Estimated by a model fitted to DFT

silicon-I, Ti_Si–Pt_Si center / ML-predicted HSE / association energy (Pt_Si[+2] + Ti_Si[0] → (Pt_Si-Ti_Si)[+2], energy released on pairing) 0.48 eV
alpha-quartz silica in P3_221, trigonal, Sc_Si–Br_O center / ML-estimated HSE / association energy (EF at midgap, energy released on pairing) 1.98 eV
zinc-blende gallium arsenide in F-43m, cubic, C_As–Al_Ga center / estimated HSE / association energy (neutral pair from neutral constituents, energy released on pairing) 0.07 eV
wurtzite beryllium oxide, Li_i–F_i center / surrogate HSE / association energy (neutral pair from neutral constituents, energy released on pairing) 7.61 eV
cubic Sc2O3 in Ia-3, La on Sc's site next to interstitial K / estimated HSE / association energy (La_Sc[0] + K_i[+1] → (La_Sc-K_i)[+1], energy released on pairing) 0.1 eV
2H-tungsten diselenide, La_W–Hf_W center / ML-estimated HSE / association energy (Hf_W[−1] + La_W[−1] → (Hf_W-La_W)[−2], energy released on pairing) 0.13 eV
3C-gallium phosphide, Be_i–B_Ga center / ML-predicted HSE / association energy (B_Ga[0] + Be_i[0] → (B_Ga-Be_i)[0], energy released on pairing) 0.71 eV
ordered Hf0.5Zr0.5O2 in Pc, monoclinic, Ta_Hf–Sr_Zr center, ordered alloy / ML-predicted HSE / association energy (Sr_Zr[−2] + Ta_Hf[−1] → (Sr_Zr-Ta_Hf)[−3], energy released on pairing) -0.04 eV
alpha-tin monoxide in P4/nmm, tetragonal, Co_i–Y_Sn center / surrogate HSE / association energy (Y_Sn[+1] + Co_i[+2] → (Y_Sn-Co_i)[+3], energy released on pairing) -0.44 eV
hexagonal gallium nitride, Ni_i–Cu_Ga center / ML-predicted HSE / association energy (Cu_Ga[−2] + Ni_i[0] → (Cu_Ga-Ni_i)[−2], energy released on pairing) 0.74 eV
tetragonal rutile tin dioxide, C_i–Be_i center / ML-predicted HSE / association energy (EF at the VBM, energy released on pairing) -2.24 eV
alpha-Al2O3 in R-3c, C on O's site next to Sc on Al's site / ML-HSE / association energy (C_O[0] + Sc_Al[0] → (C_O-Sc_Al)[0], energy released on pairing) 0.22 eV
cubic yttrium oxide, Y_O–Na_Y center / surrogate HSE / association energy (Na_Y[−2] + Y_O[0] → (Na_Y-Y_O)[−2], energy released on pairing) 0.82 eV
disilicon dinitride oxide in Cmc2_1, orthorhombic, Hf_Si–Cl_O center / ML-predicted HSE / association energy (Cl_O[−1] + Hf_Si[0] → (Cl_O-Hf_Si)[−1], energy released on pairing) 0.75 eV
α-quartz germanium dioxide in P3_121, trigonal, Si_Ge–Mg_Ge center / ML-predicted HSE / association energy (Mg_Ge[0] + Si_Ge[0] → (Mg_Ge-Si_Ge)[0], energy released on pairing) 0.46 eV
bixbyite indium oxide in Ia-3, cubic, La_In–Ca_In center / estimated HSE / association energy (Ca_In[0] + La_In[0] → (Ca_In-La_In)[0], energy released on pairing) 0.34 eV